ML-r2SCAN+rVV10 gives magnesium aluminum selenide (Mg3AlSe6) (Pm) (temp. 300 K) a lattice contribution to thermal conductivity in the isotopically pure limit of 1.94 W/(m K).

ML-r2SCAN+rVV10 with HSE06 band edges predicts that CsBiTe2(0001) (R-3m) with a tungsten carbide (10-10) overlayer (remark: this method failed a lab check) has an electron injection barrier of 0.95 eV.

ML-DFT-r2SCAN gives a (1 0 0)-oriented surface of titanium tungsten oxide (TiWO5) (P4/nmm) (from the bulk band edges) an E_vac − E_VBM of 7.84 eV.

ML-DFT-r2SCAN gives intermetallic V3Cr2Ru (P4/mmm) a plasma frequency ωp of 4.61 eV.

ML-DFT-r2SCAN gives the (100) surface of NbCoSi (Pnma) a WF of 3.67 eV.

ML-DFT-r2SCAN predicts that the (01-12) surface of ZrVCoCu2B2O11 (R-3) has an E_vac − E_VBM of 6.83 eV.

ML-HSE06 + spin-orbit coupling predicts that the junction between InAlAs (In fraction 0.25) and AlGaAs (Al fraction 0.375), coherently strained to (001)-oriented GaAs (remark: this method failed a lab check) has a valence band offset of In0.25Al0.75As with respect to Al0.375Ga0.625As of -0.11 eV.

ML-r2SCAN+rVV10 predicts that barium antimonate (11-20) with a selenium(10-10) overlayer (remark: this method failed a lab check) has a W_sep of 0.39 J/m^2.

ML-DFT-r2SCAN gives amorphous In2O3-MgO-ZnO-Ga2O3 (31.5 mol% In2O3, 16.4 mol% ZnO and 5.5 mol% Ga2O3, balance MgO) (remark: a learned potential made the glass) an εs of 13.4.

ML-r2SCAN+rVV10 with HSE06 band edges predicts that potassium telluride (111) with a tantalum(110) overlayer (remark: this method failed a lab check) has an electron injection barrier of 0.09 eV.

ML-DFT-r2SCAN gives scandium iridium oxide (ScIr2O6) (R3m) an enthalpy of formation of -1.58 eV atom⁻¹.

ML-DFT-HSE06 predicts that VUKAs2O11 (P21/c) has an estimated bandgap energy of 4.05 eV.

ML-DFT-r2SCAN predicts that a crystalline tungsten carbide gate electrode on amorphous hafnium silicate, with 4.5 interfacial O atoms per nm² (remark: a learned potential made the glass) has an unrelaxed W_sep of 1.86 J/m^2.

ML-DFT-r2SCAN predicts that a Ti3Ir/silicon(111) Schottky contact, with Zn segregation has an interfacial energy σ of 0.05 J/m^2.

ML-DFT-r2SCAN gives intermetallic Ho2Sn4IrRh (Cmc21) an enthalpy of formation of -0.73 eV atom⁻¹.

ML-r2SCAN+rVV10 with HSE06 band edges gives neodymium scandate (100) with a palladium(110) overlayer (remark: this method failed a lab check; 4f levels left out) an electron injection barrier of 3.28 eV.

ML-DFT-r2SCAN predicts that thallium bismuth molybdenum sulfide (Tl3Bi8Mo18S16) (Pmn21) has a room-temperature resistivity of 179 μΩ·cm.

ML-r2SCAN with HSE06 band edges predicts that a strontium-on-calcium substitution (Sr(Ca)) in Ca2NF (I41/amd) (at the defect's most favorable μ limit) (remark: further charges may be stable) has an E_form (EF at midgap) of 0.41 eV.

ML-DFT-r2SCAN predicts that ZrCo2Ir2Rh (P-6) has a plasma frequency ωp of 3.30 eV.

ML-r2SCAN+rVV10 gives nickel(111) bonded to monazite-type lanthanum phosphate (001) (remark: this method failed a lab check) a W_sep of 0.93 J/m^2.

ML-r2SCAN+rVV10 with HSE06 band edges gives CuAu(101) bonded to silicon nitride (0001) (β-silicon nitride type) an electron injection barrier of 4.02 eV.

ML-r2SCAN+rVV10 with HSE06 band edges predicts that CuAu(101) bonded to rutile-type zinc fluoride (100) has an electron injection barrier of 1.44 eV.

ML-DFT-r2SCAN gives intermetallic MoSc6Bi (Pm-3) a modulus of rigidity of 32.8 GPa.

ML-r2SCAN with hybrid band edges predicts that a silicon channel with an amorphous AlGaO3 dielectric (remark: a learned potential made the glass; this method failed a lab check) has a conduction-band offset ΔEc (AlGaO3 relative to Si) of 0.25 eV.

ML-r2SCAN+U predicts that A-type Ce2O3 has a hole effective mass mp* of 21.5 mₑ.

an ML model of the study of a defect (r2SCAN+rVV10, against HSE06's band edges) gives a magnesium-on-aluminum substitution (Mg(Al)) in copper aluminum sulfide (CuAlS2) (Pna21) (remark: further charges may be stable) an E_form (mid-gap Fermi level, growth conditions favoring the defect) of -0.20 eV.

ML-DFT-r2SCAN predicts that a (01-12)-oriented surface of manganese chromium sulfide (Mn3CrS8) (R-3m) has a WF of 6.02 eV.

ML-DFT-r2SCAN gives rubidium holmium molybdenum oxide (RbHoMo2O8) (Pbcn) a me* of 3.1 mₑ.

ML-r2SCAN with HSE06 band edges predicts that F vacancy in MnHfF6 (R-3) (remark: further charges may be stable) has a transition level ε(0/1+) measured from the VBM of 4.44 eV.

ML-DFT-HSE06 predicts that Cr4Cu2Ge3O19 (P1) has a clamped-ion dielectric permittivity ε(∞) of 4.67.

ML-DFT-HSE06 predicts that a (3 1 1)-oriented surface of cesium antimonide (Cs3Sb) (Fm-3m) (from the bulk band edges) has an E_vac − E_VBM of 2.09 eV.

ML-DFT-HSE06 gives CeMn2UO8 (I-4) a clamped-ion dielectric permittivity ε(∞) of 6.18.